| Compound | Space group | Theory | Result |
|---|---|---|---|
| orthorhombic GaAuCuPd | Pmmm | ML-r²SCAN | formation energy E_f calculated with spin–orbit coupling (SOC) -0.28 eV atom⁻¹ |
| orthorhombic NiSrF4 | Cmc21 | ML-r2SCAN+U and HSE06 | highest longitudinal piezoelectric constant e 0.81 C/m2 |